Al2 Co1 Cu1 Ir2 Zr2 (P-4m2) by ML-r2SCAN meta-GGA → plasma energy ħω_p 3.41 eV
Pt3 Rh2 Ta1 (Fddd) by ML-r2SCAN meta-GGA → plasma energy ħω_p 3.36 eV
Au3 Cu2 Ta1 (P4/mmm) by ML-r2SCAN meta-GGA → plasma energy ħω_p 6.50 eV
La3CoPt (P21/c) by ML-r2SCAN meta-GGA → plasma energy ħω_p 1.86 eV
Co4 Cu1 Ni1 S8 (F-43m) by ML-r2SCAN meta-GGA → plasma energy ħω_p 1.92 eV
Ti5Ge3 (P4/mmm) by ML-r2SCAN meta-GGA → plasma energy ħω_p 2.64 eV
Cu5 Pd6 Y1 (Cmmm) by ML-r2SCAN meta-GGA → plasma energy ħω_p 4.60 eV
Ge6 Ni6 Rh3 Sn1 (Cm) by ML-r2SCAN meta-GGA → plasma energy ħω_p 3.52 eV
Ni12 Ti3 Zr1 (P4/mmm) by ML-r2SCAN meta-GGA → plasma energy ħω_p 2.31 eV
Al1 Cu2 V2 (P4/mbm) by ML-r2SCAN meta-GGA → plasma energy ħω_p 1.96 eV
C2 Cr4 In1 Si1 (P-6m2) by ML-r2SCAN meta-GGA → plasma energy ħω_p 2.44 eV
As2 Sb1 Y1 (Pm) by ML-r2SCAN+rVV10 → plasma energy ħω_p 0.93 eV
Sc2Te (P4/nmm) by ML-r2SCAN+rVV10 → plasma energy ħω_p 2.67 eV
Ba2 Mg1 Ni3 O15 Pu3 (P4/mmm) by ML-r2SCAN+U → plasma energy ħω_p 1.06 eV
As1 P64 V15 (P4_2/mcm) by ML-r2SCAN meta-GGA → plasma energy ħω_p 1.04 eV
La3 P2 Se1 (Immm) by ML-r2SCAN+rVV10 → plasma energy ħω_p 3.72 eV
Al7 Ge2 V3 W4 (Pmma) by ML-r2SCAN meta-GGA → plasma energy ħω_p 2.69 eV
Y6SbP2Se3 (C2/m) by ML-r2SCAN meta-GGA → plasma energy ħω_p 3.68 eV
Bi2 Ga3 In2 (C2/m) by ML-r2SCAN+rVV10 → plasma energy ħω_p 5.97 eV
LiPt2Ag2 (P21/c) by ML-r2SCAN meta-GGA → plasma energy ħω_p 4.83 eV
B2 Be5 Hf2 Pd1 (P4/mbm) by ML-r2SCAN meta-GGA → plasma energy ħω_p 3.10 eV
Mo19 S32 (R3m) by ML-r2SCAN+rVV10 → plasma energy ħω_p 0.61 eV
Ca1 Mg1 Y4 (P4/mmm) by ML-r2SCAN meta-GGA → plasma energy ħω_p 2.23 eV
Ca1 N4 Y4 (P2_1/m) by ML-r2SCAN meta-GGA → plasma energy ħω_p 2.33 eV
Al8 Au6 Cr1 Na2 Ti1 (Imm2) by ML-r2SCAN meta-GGA → plasma energy ħω_p 2.98 eV
Hf3 Ta1 Ti4 W1 (Cmmm) by ML-r2SCAN meta-GGA → plasma energy ħω_p 3.19 eV
Au1 Sn3 Sr2 (Fmmm) by ML-r2SCAN meta-GGA → plasma energy ħω_p 1.89 eV
Sr2LaCu6 (P6/mmm) by ML-r2SCAN, from the Fermi surface → average plasma frequency ωp 4.52 eV
Au2 La2 Ni1 (C2/m) by ML-r2SCAN meta-GGA → plasma energy ħω_p 2.97 eV
P8 V1 W3 (Cm) by ML-r2SCAN meta-GGA → plasma energy ħω_p 2.12 eV
Fe2 Ir1 (I4/mmm) by ML-r2SCAN meta-GGA → plasma energy ħω_p 5.60 eV
Ge1 P2 S1 Sc4 (P2/m) by ML-r2SCAN meta-GGA → plasma energy ħω_p 2.70 eV